sodium antimonate/lanthanum scandate heterostructure on KNb₀.₅Sb₀.₅O₃(001) / an ML model of a dielectric-dependent hybrid + spin-orbit coupling (remark: this method failed a lab check) / hole barrier from the first layer into the second -0.7 eV
β-Ga₂O₃/β-AlGaO₃ heterostructure on β-Al₁.₂₅Ga₀.₇₅O₃(010) / an ML model of a dielectric-dependent hybrid + spin-orbit coupling (remark: this method failed a lab check) / hole barrier from the first layer into the second 0.0 eV
strontium stannate/lanthanum scandate heterostructure on BaZr₀.₅Sn₀.₅O₃(001) / an ML model of a dielectric-dependent hybrid + spin-orbit coupling (remark: this method failed a lab check) / hole barrier from the first layer into the second -0.6 eV
Ba₀.₅Pb₀.₅Hf₀.₂₅Ti₀.₇₅O₃/lanthanum aluminate heterostructure on BaTiO₃(001) / an ML model of a dielectric-dependent hybrid + spin-orbit coupling (remark: this method failed a lab check) / hole barrier from the first layer into the second 0.6 eV
β-Al1.25Ga0.75O3/β-Al0.5Ga1.5O3 on β-Ga2O3(001) / an ML model of a dielectric-dependent hybrid + spin-orbit coupling (remark: this method failed a lab check) / hole barrier from the first layer into the second -0.2 eV
β-Al₀.₂₅In₀.₅Ga₁.₂₅O₃/β-In₀.₂₅Al₀.₇₅GaO₃ heterostructure on β-Al₀.₅Ga₁.₅O₃(001) / an ML model of a dielectric-dependent hybrid + spin-orbit coupling (remark: this method failed a lab check) / hole barrier from the first layer into the second 0.3 eV
BaGe₀.₅Sn₀.₅O₃/BiSc₀.₇₅Al₀.₂₅O₃ heterostructure on SrTiO₃(001) / an ML model of a dielectric-dependent hybrid + spin-orbit coupling (remark: this method failed a lab check) / hole barrier from the first layer into the second -1.3 eV
LaSc₀.₂₅Al₀.₇₅O₃/silver antimonate heterostructure on LaAlO₃(001) / an ML model of a dielectric-dependent hybrid + spin-orbit coupling (remark: this method failed a lab check) / hole barrier from the first layer into the second -0.7 eV
BiSc₀.₅Al₀.₅O₃/strontium titanate heterostructure on PbZr₀.₂₅Sn₀.₇₅O₃(001) / an ML model of a dielectric-dependent hybrid + spin-orbit coupling (remark: this method failed a lab check) / hole barrier from the first layer into the second 0.2 eV
bismuth scandate/Ag₀.₅K₀.₅TaO₃ heterostructure on LSAT(001) / an ML model of a dielectric-dependent hybrid + spin-orbit coupling (remark: this method failed a lab check) / hole barrier from the first layer into the second 0.6 eV
KTaO3/LaAl0.25Ga0.75O3 on KTaO3(001) / an ML model of a dielectric-dependent hybrid + spin-orbit coupling (remark: this method failed a lab check) / hole barrier from the first layer into the second -0.2 eV
PbGe₀.₅Hf₀.₅O₃/silver tantalate heterostructure on LSAT(001) / an ML model of a dielectric-dependent hybrid + spin-orbit coupling (remark: this method failed a lab check) / hole barrier from the first layer into the second 0.2 eV
calcium stannate/Ag₀.₅Na₀.₅TaO₃ heterostructure on SrHf₀.₅Ti₀.₅O₃(001) / an ML model of a dielectric-dependent hybrid + spin-orbit coupling (remark: this method failed a lab check) / hole barrier from the first layer into the second -1.2 eV
Na₀.₅K₀.₅TaO₃/Bi₀.₅La₀.₅AlO₃ heterostructure on LSAT(001) / an ML model of a dielectric-dependent hybrid + spin-orbit coupling (remark: this method failed a lab check) / hole barrier from the first layer into the second -0.4 eV
strontium hafnate/sodium tantalate heterostructure on PbHf₀.₇₅Ti₀.₂₅O₃(001) / an ML model of a dielectric-dependent hybrid + spin-orbit coupling (remark: this method failed a lab check) / hole barrier from the first layer into the second -0.4 eV
β-Al1.5In0.5O3/β-Al1.25Ga0.75O3 on β-Al0.5Ga1.5O3(001) / an ML model of a dielectric-dependent hybrid + spin-orbit coupling (remark: this method failed a lab check) / hole barrier from the first layer into the second 0.0 eV
BaTiO3/PbGeO3 on LaInO3(001) / an ML model of a dielectric-dependent hybrid + spin-orbit coupling (remark: this method failed a lab check) / hole barrier from the first layer into the second -0.5 eV
barium stannate/strontium zirconate heterostructure on KNbO₃(001) / an ML model of a dielectric-dependent hybrid + spin-orbit coupling (remark: this method failed a lab check) / hole barrier from the first layer into the second -0.2 eV
potassium niobate/strontium zirconate heterostructure on GdScO₃(001) / an ML model of a dielectric-dependent hybrid + spin-orbit coupling (remark: this method failed a lab check) / hole barrier from the first layer into the second 0.4 eV
lanthanum indate/KSb₀.₂₅Nb₀.₇₅O₃ heterostructure on PbSnO₃(001) / an ML model of a dielectric-dependent hybrid + spin-orbit coupling (remark: this method failed a lab check) / hole barrier from the first layer into the second 0.1 eV
NaTaO3/BiLuO3 on Ba0.5Sr0.5ZrO3(001) / an ML model of a dielectric-dependent hybrid + spin-orbit coupling (remark: this method failed a lab check) / hole barrier from the first layer into the second -0.7 eV
β-Sc0.25Cr0.25Ga1.5O3/β-Al0.75Ga1.25O3 on β-Al1.5Ga0.5O3(−201) / an ML model of a dielectric-dependent hybrid + spin-orbit coupling (remark: this method failed a lab check) / hole barrier from the first layer into the second 0.3 eV
β-Ga₁.₅Al₀.₅O₃/β-Al₁.₂₅In₀.₅Ga₀.₂₅O₃ heterostructure on β-Al₀.₅In₀.₅GaO₃(2̄01) / an ML model of a dielectric-dependent hybrid + spin-orbit coupling (remark: this method failed a lab check) / hole barrier from the first layer into the second 0.1 eV
Ba₀.₅Pb₀.₅Ti₀.₇₅Ge₀.₂₅O₃/LaIn₀.₅Al₀.₅O₃ heterostructure on BiAlO₃(001) / an ML model of a dielectric-dependent hybrid + spin-orbit coupling (remark: this method failed a lab check) / hole barrier from the first layer into the second 1.1 eV
strontium stannate/Pb₀.₅Ca₀.₅HfO₃ heterostructure on Ba₀.₅Ca₀.₅HfO₃(001) / an ML model of a dielectric-dependent hybrid + spin-orbit coupling (remark: this method failed a lab check) / hole barrier from the first layer into the second -1.6 eV
Ca₀.₅Sr₀.₅SnO₃/lead titanate heterostructure on BaTiO₃(001) / an ML model of a dielectric-dependent hybrid + spin-orbit coupling (remark: this method failed a lab check) / hole barrier from the first layer into the second -1.9 eV
BaTi₀.₅Zr₀.₅O₃/Bi₀.₅Y₀.₅ScO₃ heterostructure on K₀.₅Na₀.₅Ta₀.₇₅Nb₀.₂₅O₃(001) / an ML model of a dielectric-dependent hybrid + spin-orbit coupling (remark: this method failed a lab check) / hole barrier from the first layer into the second -1.1 eV
β-Al0.75Ga1.25O3/β-Al0.5In0.25Ga1.25O3 on β-In0.5Ga1.5O3(−201) / an ML model of a dielectric-dependent hybrid + spin-orbit coupling (remark: this method failed a lab check) / hole barrier from the first layer into the second -0.1 eV
sodium niobate/Pb₀.₅Sr₀.₅TiO₃ heterostructure on Ca₀.₅Pb₀.₅Zr₀.₅Ge₀.₅O₃(001) / an ML model of a dielectric-dependent hybrid + spin-orbit coupling (remark: this method failed a lab check) / hole barrier from the first layer into the second -1.0 eV
Ba0.5Sr0.5HfO3/BaTiO3 on Ba0.5Ca0.5Hf0.75Ge0.25O3(001) / an ML model of a dielectric-dependent hybrid + spin-orbit coupling (remark: this method failed a lab check) / hole barrier from the first layer into the second -0.8 eV
β-In0.25Ga1.75O3/β-Al1.25In0.25Ga0.5O3 on β-Al1.5In0.5O3(010) / an ML model of a dielectric-dependent hybrid + spin-orbit coupling (remark: this method failed a lab check) / hole barrier from the first layer into the second 0.1 eV
calcium stannate/SrTi₀.₂₅Hf₀.₇₅O₃ heterostructure on SrTiO₃(001) / an ML model of a dielectric-dependent hybrid + spin-orbit coupling (remark: this method failed a lab check) / hole barrier from the first layer into the second -0.5 eV